Every entry in this file is a machine-learned estimate of what the listed functional would return, not a calculated or measured result. Some random noise has been added.

[estimated HSE06 hybrid DFT] The binding energy (positive if they attract) (between neutral defects) for the Sr-Zr pair (Sr_Ge–Zr_Si) in zinc blende SiGe (ordered alloy) is about 2.5 eV.
Evaluating the attachment energy (one extra neutral interstitial joining a neutral cluster, positive if bound) for elemental silicon containing an interstitial Sc atom attached to the SnV cluster with estimated HSE06 hybrid DFT gives 2.6 eV.
For gold(001)/TaN-terminated ditantalum nitride (10-11) with a sheet density of 2.1e14 S atoms per cm² between film and substrate (remark: not checked against measurements), the estimated r2SCAN meta-GGA relaxed work of adhesion is 1.1 J/m^2.
Estimated r2SCAN meta-GGA puts the separation energy per unit area (after relaxation, impurity kept on the side that minimizes the energy) for a layer of tin(100) on a substrate of vanadium carbide (001) with 0.38 ML of Al sandwiched between them (remark: not checked against measurements) at 1.1 J/m^2.
[estimated r2SCAN+rVV10] The relaxed work of separation for TiAl-terminated Ti3AlC(001) coated with potassium(110), with 2.43 ML of F at the boundary (remark: this method has passed no lab check, and failed one on pairs that react) is 0.2 J/m^2.
